Properties predicted by machine learning for materials that may not exist

Within ML-r2SCAN+U, Sr2Co(PO3)2 (C2/m, #12) (at 300 K) is found to have a lattice thermal conductivity κl in the absence of isotopic disorder of 2.26 W/m-K.
Within ML-r2SCAN+rVV10 on a learned potential's paths, migration of the W vacancy in Cs3WH7 (Fmm2, #42) (ion charge: 2, path: the easiest) is found to have an Em of 1.83 eV.
Within ML-r2SCAN+rVV10 with HSE06 band edges, Fm-3m Al(110) on R-3m CaGa2As2(11-20), fit 3 (remark: this method failed a lab check) is found to have an n-type barrier height of 0.77 eV.
Tl2BaI4 (Cmmm, #65) was studied in ML-r2SCAN+rVV10, where its effective hole mass equals 0.73 mₑ.
Within ML-r2SCAN+U and HSE06, SrNbVO6 (C2/m, #12) is found to have a low-frequency dielectric constant of 15.6.
Within ML-r2SCAN+rVV10 with HSE06 band edges, Os(0001) deposited on bismite-type Bi2O3(010) is found to have an n-type barrier height of 1.27 eV.
the t-ZrO2(001)/rhombohedral Sb(0001) interface was studied in ML-r2SCAN+rVV10 (remark: this method failed a lab check), where its ideal work of separation equals 0.35 J m-2.
Within ML-r²SCAN, Zn dissolved in Ni at 550 K is found to have a Gibbs free energy of grain boundary segregation of -0.17 eV.
Within ML-r2SCAN with HSE06 band edges, Cl on O's site in TiSnO4 (Cm) (remark: further charges may be stable) is found to have a (+/0) charge transition level above the VBM of 3.18 eV.
non-crystalline Nb0.69Lu0.31O1.59N0.4 was studied in ML-r2SCAN+rVV10 (remark: a learned potential made the glass), where its material density equals 6.21 g/cm³.
Within ML-r²SCAN, a neutral Na vacancy in NaScO2 (R-3m) (Na-rich) is found to have an E_form of 4.70 eV.
Within ML-r2SCAN+U, Na2Cu3Te2Se2O12 (P1) is found to have an estimated energy band gap of 1.94 eV.
Ni on Al's site in Al2AsP (R3m) was studied in ML-r2SCAN with HSE06 band edges (remark: further charges may be stable), where its (+/0) charge transition level above the VBM equals 0.27 eV.
Within ML-r²SCAN, Sr2Sc4CdGa4 (I-4m2, #119) is found to have a shear modulus of 32.3 GPa.
Within an ML model of the study of adsorption in HSE06+D4 (starting from r2SCAN+rVV10's structures), the (210) surface plane of kesterite Ag2ZnSiS4 is found to have an adsorption energy E_ads of CO calculated using HSE06 with the D4 dispersion correction of -0.54 eV.
Within ML-r2SCAN+rVV10 with HSE06 band edges, Fm-3m LiI(100) on R-3c AlF3(11-20) is found to have a barrier height for holes going from LiI to AlF3 of 6.17 eV.
Within ML-r²SCAN, Ba3AlGa5NiAu (Cm, #8) is found to have a bulk modulus of 46.6 GPa.
Within ML-r²SCAN, the PdCu/InAlAs2(110) metal-semiconductor junction is found to have a γ_int of 0.03 J m-2.
Within ML-r2SCAN+rVV10 with HSE06 band edges, cubic SrSe(100)/M'-type GdTaO4(010) (remark: 4f levels left out) is found to have a barrier height for holes going from SrSe to GdTaO4 of 3.25 eV.
Cu20Ta6Si (Fm-3m, #225) was studied in ML-r²SCAN, where its bulk modulus equals 189 GPa.
the trigonal La2O3(01-11)/tetragonal Hf2Si(211) interface was studied in ML-r2SCAN+rVV10 (remark: this method failed a lab check), where its ideal work of separation equals 1.82 J m-2.
Within ML-r²SCAN, NeK3Ba3P5 (Pnma, #62) is found to have a ΔEf of -0.86 eV atom⁻¹.
Within ML-r²SCAN, the (0001) surface plane of Ge6Te4W7Se16 (P3, #143) is found to have a γ_surf of 0.05 J m-2.
Within ML-r²SCAN, the (21-30) surface plane of YVMo (P3m1, #156) is found to have a γ_surf of 1.55 J m-2.